Estimated by a model fitted to DFT

{"compound": "P63/mmc Tb(0001) on I4/mcm CoSn2(101)", "method": "surrogate r2SCAN+rVV10", "work of separation [J/m²]": 2.9}
{"compound": "I-42d CuGaS₂ (110) with a Pm-3m TiRe (110) overlayer", "method": "surrogate r2SCAN+rVV10", "remark": "this method failed a lab check: work of separation", "work of separation [J/m²]": 2.8}
{"compound": "F-43m GaN (110) with an Im-3m Ta (100) overlayer", "method": "surrogate r2SCAN+rVV10", "remark": "this method failed a lab check: work of separation", "work of separation [J/m²]": 3.1}
{"compound": "I4/mcm BaTe₂ (100) with a Pnnm CaBr₂ (100) overlayer", "method": "surrogate r2SCAN+rVV10", "work of separation [J/m²]": 0.6}